| formula | symmetry | case | method | remark | (-1/0) thermodynamic transition level above the valence band edge [eV] |
|---|---|---|---|---|---|
| MgBi2O4 | P42/mbc, no. 135 | Co-for-Mg substitution | ML-DD-RSH-CAM | further charges may be stable | 4.29 |
| Sc4TiSn2Pd2O14 | R-3m, no. 166 | Sn on the Ti site | ML-r2SCAN with HSE06 band edges | further charges may be stable | 2.72 |